Properties predicted by machine learning for real and hypothetical materials.

Task: estimate the ML-r²SCAN+U+rVV10 on a learned potential's paths result for Br migration by the vacancy mechanism in Cs5NaCo2Br6Cl5 in P1 (charge: -1, path: the easiest).
Answer: E_m 0.6 eV

Q: What does ML-HSE06 on a learned potential's paths give for indium diffusion via vacancies in Cl₂H₂InNO₃Sn₆ in No. 2 (ion charge: 1, path: the easiest)?
A: The E_m is 0.8 eV.

Task: estimate the ML-HSE06 on a learned potential's paths result for Baᵢ migration in Ba₂CdS₃ in No. 43 (ion charge: 2, path: the easiest).
Answer: E_m 0.6 eV

Task: estimate the ML-r²SCAN on a learned potential's paths result for Scᵢ migration in O₆Sc₂W in No. 19 (ion charge: 3, path: the easiest).
Answer: E_m 1.2 eV